Approximate values from a learned model for known or invented materials

Calculations on Mg₃Al₄C₄S in R-3m, #166 with ML-DFT (r2SCAN) yield a total (electronic + ionic) dielectric constant of 19. With ML-r2SCAN+rVV10, we obtain for PTeCl(101) surface in Pnma, #62 a VBM depth below vacuum of 5.8 eV.